Estimates, from a fitted model

Just to confirm, the room-temperature ML-estimated Young modulus of N2O5SeSi2Tl2 is 35.5 GPa.

Right, the ML-estimated Young's modulus of HfFeSb is 154 GPa.

The ML-estimated Young's modulus of NO9Ti2V8 (room temperature) is 220 gigapascals.

The accepted ML-estimated Young modulus of Ti0.79W0.21C is 526 GPa.